| crystal | space group | functional | Debye temperature TD [K] |
|---|---|---|---|
| cubic MgSiSb2Pt2 | F-43m, no. 216 | ML-r²SCAN | 234 |